Estimated by a model fitted to DFT

- zinc-blende GaAs, first-neighbour pair formed by the Si-on-As substitution and the C interstitial: ML-HSE06 association energy for Si_As(-1) + C_i(+1) → Si_As–C_i(0) 0.95 eV
- diamond cubic Si (Fd-3m), single Fe interstitial with a single Si interstitial as its nearest neighbour: surrogate HSE06 binding energy of the neutral pair 1.55 eV
- w-AlN, V_N-Cr_i pair: estimated HSE06 binding energy (positive if they attract) (v_N(-1) + Cr_i(0) → v_N–Cr_i(-1)) 3.21 eV
- wurtzite ZnO, nearest-neighbor pair of Hf in place of one Zn atom and an Al atom occupying a Zn site: estimated HSE06 reaction energy gain for Al_Zn(+1) + Hf_Zn(+2) → Al_Zn–Hf_Zn(+3) -0.87 eV
- 4H-SiC (P63mc), B_C-N_i pair: ML-estimated HSE06 stabilization energy of the pair in B_C(-1) + N_i(0) → B_C–N_i(-1) 0.47 eV
- theta-Al2O3 (C2/m), phosphorus at an aluminum site next to an aluminum interstitial: ML-predicted HSE06 association energy for P_Al(-2) + Al_i(+1) + e⁻ → P_Al–Al_i(-2) 4.17 eV
- diamond-cubic Ge (Fd-3m), nearest-neighbour configuration of N at a site normally held by Ge and the C_i defect: estimated HSE06 association energy for N_Ge(+1) + C_i(0) → N_Ge–C_i(+1) 2.54 eV
- crystalline InGaZnO4, with Ga and Zn ordered in rows, N on O's site next to W on Zn's site: surrogate HSE06 binding energy for all-neutral constituents 1.84 eV
- monoclinic HfO2, interstitial Fe atom directly beside K substituting for Hf: ML-estimated HSE06 binding energy (positive if they attract) (K_Hf(0) + Fe_i(+3) → K_Hf–Fe_i(+3)) 1.16 eV
- low quartz (SiO2), missing O atom beside a Sr atom occupying a Si site: estimated HSE06 binding energy evaluated at the valence band's top 2.26 eV
- β-Ga2O3, Sc_Ga-Be_i pair: ML-estimated HSE06 binding energy (positive if they attract) (Sc_Ga(0) + Be_i(+2) → Sc_Ga–Be_i(+2)) 0.07 eV
- bixbyite In2O3 (Ia-3), Sn replacing an In atom beside La replacing an In atom: estimated HSE06 neutral binding energy 0.07 eV